compound & symmetry & system & method & remark & result \\
\hline
Ta(110) on Y-ended YB2(0001) (aluminium diboride structure) & - & - & ML-r2SCAN+rVV10 & this method failed a lab check & ideal work of separation 3.3 J m⁻² \\
Al(111) coating on MnP-structured IrSi(011) & - & - & ML-r2SCAN+rVV10 & this method failed a lab check & ideal work of separation 2.6 J m⁻² \\
BaGe(AsO$_4$)$_2$ & C2/m & (112) surface plane, from the bulk band edges & ML-HSE06 & - & ionization energy 9.2 eV \\
monolayer SnS2 on Fe(110) & - & - & ML-r2SCAN+rVV10 with HSE06 band edges & this method failed a lab check & n-type barrier height 0.8 eV \\
PbSn$_3$Te$_4$ & Pm-3m & Pb_Sn–Sn_Pb double antisite, charge: 0 & ML-r2SCAN+rVV10 & - & swap energy ΔE$_{swap}$ for two nearby atoms 0.0 eV \\
CaTiO3/NaSbO3 on BaHf0.25Ti0.75O3(001) & - & - & an ML model of a dielectric-dependent hybrid+SOC & this method failed a lab check & CBO (NaSbO$_3$ − CaTiO$_3$) -1.7 eV \\
MgZrBe13AsRh6 & P4/mmm & - & ML-r²SCAN & - & predicted bandgap energy 0.0 eV \\
lutetium oxyorthosilicate & C2/c & (100) surface plane & ML-r²SCAN & - & ionization energy 6.3 eV \\
BaLu$_{15}$In$_{15}$SiO$_{48}$ & P1 & - & ML-HSE06 & - & predicted bandgap energy 3.7 eV \\
Mg$_4$ZnTe$_3$Se$_2$ & R3m & - & ML-GW (G0W0 from HSE06) & - & predicted bandgap energy 3.3 eV \\
K$_6$Ge$_2$O$_7$ & P2$_1$/c & (110) surface plane & ML-r²SCAN & - & ionization energy 3.7 eV \\
Li$_2$YLuTe$_4$ & P2$_1$ & - & ML-HSE06 & - & predicted bandgap energy 1.7 eV \\
NaCdAuTe$_2$ & Pccm & - & ML-r2SCAN+rVV10 & - & effective mass of electrons 0.3 m0 \\
Ca$_2$FePdH$_6$ & C2/m & - & ML-r²SCAN & - & hole effective mass m$_h$* 4 m0 \\
amorphous W44Mo56 & - & - & ML-r²SCAN & a learned potential made the glass & per-atom formation energy 0.4 eV/atom \\
VPd$_3$ & Pm-3m & (110) surface plane & ML-r²SCAN & - & γ$_{surf}$ 1.9 J m⁻² \\
Sb(0001) contact to 1L-PtTe$_2$ & - & - & ML-r2SCAN+rVV10 with HSE06 band edges & this method failed a lab check & n-type barrier height 0.4 eV \\
Ca$_2$In$_5$Si$_2$PdAu$_5$ & P-6m2 & - & ML-r²SCAN & - & heat of formation -0.4 eV/atom \\
AuNi gate electrode on a-ZrO$_2$ & - & - & ML-r²SCAN & a learned potential made the glass; this method failed a lab check & effective work function of the metal on the dielectric 4.6 eV \\
titanium & Pm-3n & isolated In solute atom & ML-r²SCAN & - & heat of solution with respect to the pure elemental solute -0.8 eV \\
WTeO6 & Amm2 & Te and W on each other's sites, charge: 0 & ML-r²SCAN & - & swap energy ΔE$_{swap}$ for two nearby atoms 0.1 eV \\
LuCuS$_2$ & Pnma & - & ML-r²SCAN & - & ε$_∞$ 7.2 \\
Ir(001) coating on VSi-terminated A15-structured V$_3$Si(001) & - & - & ML-r2SCAN+rVV10 & this method failed a lab check & ideal work of separation 5.9 J m⁻² \\
W$_3$MoS$_8$ & P-6m2 & tungsten vacancy & ML-r2SCAN+rVV10 with HSE06 band edges & further charges may be stable & (0/-1) defect level above the top of the valence band 0.4 eV \\
CsKPtS$_2$ & Imm2 & - & ML-r2SCAN+rVV10 & - & hole effective mass m$_h$* 1.4 m0 \\
KCoAs$_3$O$_9$ & I2$_1$3 & - & ML-r2SCAN+U and HSE06 & - & ε$_∞$ 2.8 \\
a-Ge$_{0.55}$As$_{0.3}$S$_{0.15}$ & - & - & ML-r2SCAN+rVV10 & a learned potential made the glass & per-atom formation energy 0.0 eV/atom \\
Li$_3$ScSe$_2$ & P-3m1 & - & ML-r2SCAN+rVV10, quasi-harmonic to first order & - & average linear CTE at 300 K (r2SCAN) 26 ppm/°C \\
Be$_3$Bi gate electrode on a-ZrO$_2$ & - & - & ML-r²SCAN & a learned potential made the glass; this method failed a lab check & effective work function of the metal on the dielectric 3.7 eV \\
Y2Ta4Ga3N3 & C2/c & - & ML-r²SCAN & - & plasma energy ħω_p 2.6 eV \\
NiTe$_2$ contact to 1L-ZrNCl & - & - & ML-r2SCAN+rVV10 with HSE06 band edges & this method failed a lab check & n-type barrier height 0.2 eV \\
P42/mnm IrO2(110) on Pm-3m FeNi3(111) & - & - & ML-r2SCAN+rVV10 & this method failed a lab check & ideal work of separation 3.1 J m⁻² \\